At the ML-DFT (r2SCAN) level, Ta3B4 on Si(001) shows a specific interfacial energy of 1.76 J/m2.

At the ML-r2SCAN+rVV10 level, the (100) surface of Be2 O10 Pt1 Te3 [Pna2₁] shows a surface energy σ of 0.79 J/m2.

At the ML-DFT (r2SCAN) level, the (101̄0) surface of P1 Se2 [P3̄m1] shows a workfunction of 5.16 eV.

According to ML-HSE06 with spin–orbit coupling, the interface of In₀.₃₁₂₅Al₀.₆₈₇₅As with MgSe₀.₈₇₅Te₀.₁₂₅ on InP(001) (remark: this method failed a lab check) has a valence-band edge of the first layer above that of the second layer of 1.15 eV.

According to ML-DFT (r2SCAN), titanium containing dissolved platinum at 600 kelvin has a Gibbs free energy of grain boundary segregation of -0.42 eV.

At the ML-DFT (r2SCAN) level, the (011) surface of Cd2 O7 P2 [Pnma] (from the bulk band edges) shows an ionisation energy of 7.58 eV.

According to ML-r2SCAN+rVV10 with HSE06 band edges, tetragonal Sr₃Ti₂O₇(001)/trigonal SiO₂(101̄1), coincidence cell 2 has a valence-band edge of the film above that of the substrate of 1.79 eV.

According to ML-hybrid DFT (HSE06), Nd1 O1 S1 [Cmce] has a high-frequency dielectric constant ε_∞ of 5.20.

At the ML-r2SCAN+rVV10 level, amorphous P70Al30 oxide (remark: a learned potential made the glass) shows a Young's modulus of 59 GPa.

According to ML-DFT (r2SCAN), K2 O12 W3 Zr1 [R3̄m] has an E_f of -2.59 eV/atom.

At the ML-r2SCAN+rVV10 with HSE06 band edges level, the interface between Zn(0001) and NaF(001) shows a Schottky barrier to the conduction band of 3.72 eV.

According to ML-DFT (r2SCAN), the silicon–magnesium anti-site defect pair in Mg5 Si1 [P4/nmm] (charge: 0) has a defect formation energy E_form of a closely spaced antisite pair of 0.87 eV.

At the ML-r2SCAN with HSE06 band edges level, diamond(100) contacted by CuS (remark: this method failed a lab check) shows a Schottky barrier to the conduction band of 4.06 eV.

According to ML-DFT (r2SCAN), Ge1 Mn4 Pb1 [P4/nmm] (remark: without LO-TO splitting) has a highest Γ-point phonon frequency of 254 1/cm.

At the ML-DFT (r2SCAN) level, the (001) surface of Hf1 O2 [C2/m] shows a surface energy σ of 0.98 J/m2.

At the ML-r2SCAN+rVV10 level, Si₀.₅₉B₀.₂₄Zr₀.₁₇O₁.₄₁N₀.₃₁ glass (remark: a learned potential made the glass) shows a formation energy E_f of -2.59 eV/atom.

According to ML-DFT (r2SCAN), Ac3 Eu2 H5 Li5 P5 [Pmc2₁] has a shear modulus of 40.2 GPa.

According to ML-r2SCAN+rVV10 with HSE06 band edges, cubic Ba₂MgWO₆(111)/tetragonal InGaAs₂(001) [zincblende (100)] has a valence-band edge of the film above that of the substrate of -2.84 eV.

At the ML-DFT (r2SCAN) level, As2 Ca2 O8 Sr1 [R3m] shows a shear modulus of 33.9 GPa.

At the ML-DFT (r2SCAN) level, La₂O₃-Al₂O₃-SnO₂ glass (17.8 mol% Al₂O₃ and 13.1 mol% SnO₂, balance La₂O₃) (remark: a learned potential made the glass) shows a total dielectric constant (electronic + ionic) of 22.5.

According to ML-r2SCAN with HSE06 band edges, SiGe(100) contacted by ErAu₂ (remark: this method failed a lab check; 4f levels left out) has a Schottky barrier to the conduction band of 0.41 eV.

At the ML-r2SCAN+rVV10 level, Cs2 F9 Mg3 Rb1 [R3̄m] shows a predicted energy gap of 7.68 eV.

At the ML-DFT (r2SCAN) level, Sb3 Tm5 [Pnma] (remark: 4f levels left out) shows a predicted energy gap of 0.00 eV.

According to ML-r2SCAN with HSE06 band edges, a titanium antisite on the germanium site in Bi2 Ge1 O6 Ti1 [C2] (in the growth that favours it most) (remark: further charges may be stable) has an energy of defect formation with the Fermi level at the gap centre of 0.20 eV.